Machine-learning estimates, not calculations

zinc-blende GaAs, Mn substituting for Ga complexed with a Li interstitial defect (Mn_Ga–Liᵢ); estimated HSE06; binding energy (positive if they attract) (between neutral defects): 1.46 eV
2H-MoS₂ (P6₃/mmc, hexagonal), Mo-site vacancy complexed with a Mn interstitial defect (V_Mo–Mnᵢ); surrogate HSE06; binding energy (positive if they attract) (v_Mo(-2) + Mn_i(+2) → v_Mo–Mn_i(0)): 3.13 eV
bixbyite Sc₂O₃, vacancy-assisted diffusion of substitutional Sb on Sc sites, 1- charge state; surrogate r²SCAN; migration barrier: 2.91 eV
wurtzite GaN, diffusion of interstitial S, 2+ charge state; ML-predicted HSE06; migration barrier: 1.32 eV
zinc-blende ZnTe, diffusion of interstitial Zr, 1+ charge state; surrogate HSE06; migration barrier: 1.68 eV
low quartz (SiO₂), Ag substituting for Si complexed with Y substituting for Si (Ag_Si–Y_Si); surrogate HSE06; binding energy (positive if they attract) (Fermi level at mid-gap): -0.09 eV
zinc-blende GaP (F-43m), In on Ga's site next to interstitial C; ML-HSE06; binding energy (positive if they attract) (between neutral defects): 0.18 eV
wurtzite ZnO, Be substituting for Zn complexed with S substituting for O (Be_Zn–S_O); ML-predicted HSE06 (remark: shallow levels aren't counted); transition level below conduction band (+1/0): 2.16 eV
baddeleyite (ZrO₂), Cl substituting for O complexed with a N interstitial defect (Cl_O–Nᵢ); ML-predicted HSE06; binding energy (positive if they attract) (Cl_O(+1) + N_i(+1) → Cl_O–N_i(+2)): 0.09 eV
β-Si₃N₄, Li substituting for Si complexed with a Li interstitial defect (Li_Si–Liᵢ); surrogate HSE06; binding energy (positive if they attract) (between neutral defects): 5.88 eV
3C-SiC, diffusion of interstitial W, neutral charge state; ML-estimated r²SCAN; migration barrier: 2.13 eV
diamond-cubic Ge, As on a lattice site complexed with Zn on a lattice site (As_Ge–Zn_Ge); ML-estimated HSE06; binding energy (positive if they attract) (Fermi level at the valence band's top): 0.87 eV